Rough figures, taken from calculations and perturbed at random

Formula  Symmetry  System  Method  Remark  Result
periclase (MgO)  -  Al-N pair ($\mathrm{Al_{Mg}}$–$\mathrm{N_{O}}$)  approximate HSE06  Al_Mg–N_O(+4) may not be converged; N_O(+4) may not be converged  pair binding energy (p-type limit, E$_{F}$ = E$_{v}$, positive = bound) -0.58 eV
bixbyite In2O3  Ia-3  interstitial F next to interstitial F  approximate HSE06  F_i–F_i(0) can rearrange into a lower defect; F_i–F_i can rearrange into a lower defect  acceptor ionization energy (0/1−) 0.76 eV